Properties predicted by machine learning for materials that may not exist (not calculations).

Within ML-r2SCAN meta-GGA, MgAg₆F₈ [R3̄] is found to have an electron polaron binding of 100 meV. La4Ni2Zn5 [P2/m] was studied in ML-r2SCAN meta-GGA, where its resistivity times mean free path along worst axis equals 22.1 ×10⁻¹⁶ Ω m².